Wherever a method is named below, the value is a machine-learned estimate of what it would give, not a calculation or measurement. Some random noise has been added.

Going by ML-estimated r2SCAN, the interface segregation energy for an interstitial Ru atom at the junction of Au and Si(110) (remark: an idealized interface) should be about -1.7 eV.
Within the ML-estimated r2SCAN approximation, the energy of segregation (dopant at the optimal interface site minus dopant in the semiconductor) for Fe at an interstitial site at the Nb$_3$Ge/Si(111) interface (remark: an idealized interface) takes the value -2.69 eV.
Based on ML-estimated r2SCAN, the interface segregation energy (lowest-energy interface site minus semiconductor bulk site) for LaGe (relaxed from COD 7222537) on Si(100) with the Ta_i defect at the interface (remark: an idealized interface) is estimated at -1.12 eV.
For one Ru atom in an interstitial position at an interface site in the Ti$_2$N/Ge(111) stack (remark: an idealized interface), the segregation energy expected from ML-estimated r2SCAN is -2.0 eV.
Question: For Ge substituting for Si at the Si(100) face beneath a layer of a-SiO$_{1.22}$N$_{0.52}$ (remark: an idealized interface; a learned potential made the glass), what is the interface segregation energy in ML-estimated r2SCAN? Answer: 0.40 eV.
In the case of a-Y$_2$O$_3$ on Si(100) with Cu at an interstitial site at the interface (remark: an idealized interface; a learned potential made the glass), the segregation energy (final minus initial energy as the dopant leaves the semiconductor interior for the best interface site) from ML-estimated r2SCAN is about -0.1 eV.
For reference, the ML-estimated r2SCAN dopant segregation energy for one W atom in an interstitial position at the interface of LaSi on Ge(110) (remark: an idealized interface) is -3.49 eV.
The ML-estimated r2SCAN prediction for the segregation energy per dopant atom of an interface between a-Zr$_{0.7}$La$_{0.3}$O$_{1.85}$ and Si(100) containing interstitial Ni (remark: an idealized interface; a learned potential made the glass) is -0.3 eV.
Result for As occupying one Si site in the interfacial region of WGe$_2$/Si(100) (remark: an idealized interface), ML-estimated r2SCAN level, segregation energy (energy change on moving the dopant from inside the semiconductor to its most stable interface site): about -0.58 eV.
For a system consisting of an extra C atom between lattice sites at the interface of Sn (white tin) on Si(111) (remark: an idealized interface), the ML-estimated r2SCAN dopant segregation energy (best interface site relative to the semiconductor interior, negative if the interface is preferred) is -0.95 eV.
Estimated interface segregation energy (referenced to the dopant inside the semiconductor, negative if the best interface site attracts it) for Te substituting for Si at the interface between PtSn$_2$ and Si(100) (remark: an idealized interface) (ML-estimated r2SCAN): about -1.81 eV.
For the best-site segregation energy for an extra vanadium atom between lattice sites at the buried interface of W$_5$Si$_3$-covered Si(111) (remark: an idealized interface), the ML-estimated r2SCAN value is -2.42 eV.
In ML-estimated r2SCAN, the segregation energy (energy change on moving the dopant from inside the semiconductor to its most stable interface site) associated with a single Ta interstitial at the interface of Ga on SiGe(100) (remark: an idealized interface) is about -1.9 eV.
For a substitutional Zn atom at the junction of Sc$_3$RuC$_4$ (relaxed from COD 4302610) and Si(110) (remark: an idealized interface), we find the ML-estimated r2SCAN segregation energy (final minus initial energy as the dopant leaves the semiconductor interior for the best interface site) to be about -1.35 eV.
